Machine-learning estimates, not calculations

According to ML-estimated r²SCAN+rVV10, Pnma TiSi(001) on I-42d AgGaTe2(103) (remark: this method failed a lab check: work of separation) has a work of interfacial separation of 1.3 J m-2. According to ML-estimated r²SCAN+rVV10, aluminum (111) on N-terminated ε-Fe2N-type ditantalum nitride (−12−11) (remark: this method has passed no lab check, and failed one on pairs that react) has a work of separation (WoS) of 2.6 J m-2.